# Learned estimates of DFT results for real and hypothetical materials

ML-r²SCAN+rVV10 with HSE06 band edges gives a F_Se center in Ge4Se9 (No. 29) (remark: further charges may be stable) a (+1/0) thermodynamic transition level above the valence band edge of 1.04 eV.

ML-r²SCAN with HSE06 band edges gives a V_Ge center in Be2Ge2As3Sb (No. 5) (remark: further charges may be stable) a (+1/0) thermodynamic transition level above the valence band edge of 0.01 eV.

ML-DFT (r2SCAN) gives amorphous SiO2/HfO2 with a mixed-oxide dipole layer (75% Pa, 25% Gd) (remark: a learned potential made the glass; this method failed a lab check; the HfO2 is largely crystalline) a threshold voltage shift of -0.191 V.

ML-DFT (r2SCAN) predicts that YbRu2Ir2Sb12 (No. 12) has a G of 62 GPa.

ML-r²SCAN+rVV10 with HSE06 band edges gives Sr on Bi's site in Sr2Bi2Se5 (P-3m1) (remark: further charges may be stable) a (0/-1) thermodynamic transition level above the valence band edge of 0.04 eV.

ML-r²SCAN+rVV10 and HSE06 gives ThO2F2 (No. 166) a static dielectric constant ε0 of 8.2.

ML-DFT (r2SCAN) gives Zn4MoN4 (No. 1) an estimated VBM–CBM gap of 0.00 eV.

ML-DFT (r2SCAN) gives AgCuZr2S4 (No. 82) a static dielectric constant ε0 of 20.8.

ML-r²SCAN+rVV10 gives amorphous Sb-Te (33 at.% Te, balance Sb) (remark: a learned potential made the glass) a ρ of 6.07 g/cm^3.

ML-hybrid DFT (HSE06) predicts that amorphous Te36Al30Sc19Mg15 oxynitride with 13% N (remark: a learned potential made the glass) has an estimated Eg including tail states of 3.56 eV.

ML-DFT (r2SCAN) gives the (001) surface of Ca(SCN)2 (C2/c) (from the bulk band edges) a VBM depth below vacuum of 6.94 eV.

ML-DFT (r2SCAN) gives Co2TiGa (No. 123) an E_form of -0.42 eV atom⁻¹.